Surrogate-model predictions

Ni2Si(101) grown on Mo2C(010) by ML-predicted r2SCAN+rVV10 => work of separation 4.39 J/m²
AgScO2(0001) grown on HfS2(0001) by ML-predicted r2SCAN+rVV10 => work of separation 0.97 J/m²
IrGe(011) grown on MgF2(101) by ML-predicted r2SCAN+rVV10 (remark: this method failed a lab check: work of separation) => work of separation 0.44 J/m²
K2UO4(001) grown on AgYTe2(001) by ML-predicted r2SCAN+rVV10 => work of separation 0.2 J/m²
V2O5(001) (shcherbinaite type)/CuPd(110) interface by ML-predicted r2SCAN+rVV10 (remark: this method failed a lab check: a work of adhesion's change between two substrates) => work of separation 0.89 J/m²
MoSi-terminated Mo3Si(001) (A15 type)/Ag(111) interface by ML-predicted r2SCAN+rVV10 (remark: this method has passed no lab check, and failed one on pairs that react) => work of separation 2.51 J/m²
Fe3Al(100) grown on TiNiSn(100) by ML-predicted r2SCAN+rVV10 (remark: this method failed a lab check: work of separation) => work of separation 3.43 J/m²
Fm-3m Ag(100) on Immm Sr2PdO3(001) by ML-predicted r2SCAN+rVV10 (remark: this method failed a lab check: work of separation) => work of separation 0.74 J/m²
HfS3(001) grown on Na3OCl(110) by ML-predicted r2SCAN+rVV10 => work of separation 0.39 J/m²
KCl(100) grown on Rb2PtS2(001) by ML-predicted r2SCAN+rVV10 => work of separation 0.29 J/m²
Ti2AlC(0001) grown on LaPd3(111) by ML-predicted r2SCAN+rVV10 => work of separation 3.82 J/m²
CoSi(100) grown on ZnTe(100) by ML-predicted r2SCAN+rVV10 (remark: this method failed a lab check: work of separation) => work of separation 1.34 J/m²
Sr-terminated SrHfO3(010) (orthorhombic perovskite type)/Au(111) interface by ML-predicted r2SCAN+rVV10 (remark: this method failed a lab check: a work of adhesion's change between two substrates) => work of separation 0.83 J/m²
I4/mmm NbGa3(001) on I-42d CuInS2(110) by ML-predicted r2SCAN+rVV10 (remark: this method failed a lab check: work of separation) => work of separation 1.41 J/m²
Fe3Al2Si4(021) grown on ZrN(100) by ML-predicted r2SCAN+rVV10 => work of separation 2.39 J/m²
Rh(111) grown on Pd2Si(11-21) by ML-predicted r2SCAN+rVV10 => work of separation 4.23 J/m²
Al3Sc(111) on KMgF3(110) (cubic perovskite structure) by ML-predicted r2SCAN+rVV10 (remark: this method failed a lab check: a work of adhesion's change between two substrates) => work of separation 0.54 J/m²
TbMg(100) grown on MgGeN2(100) by ML-predicted r2SCAN+rVV10 (remark: this method failed a lab check: work of separation) => work of separation 2.79 J/m²
BaAg5(10-10) grown on Mg2SiO4(100) by ML-predicted r2SCAN+rVV10 (remark: this method failed a lab check: work of separation) => work of separation 1.51 J/m²
I4/mmm MoSi2(101) on P63/mmc Sr(10-10) by ML-predicted r2SCAN+rVV10 => work of separation 2.1 J/m²
PdCu3(100) grown on WO3(001) by ML-predicted r2SCAN+rVV10 (remark: this method failed a lab check: work of separation) => work of separation 1.09 J/m²
SrPd2(111) grown on SnWO4(010) by ML-predicted r2SCAN+rVV10 (remark: this method failed a lab check: work of separation) => work of separation 2.56 J/m²
WC(10-10) grown on Fe3Si(100) by ML-predicted r2SCAN+rVV10 => work of separation 6.47 J/m²
HoMg(100) grown on Cu(111) by ML-predicted r2SCAN+rVV10 => work of separation 2.88 J/m²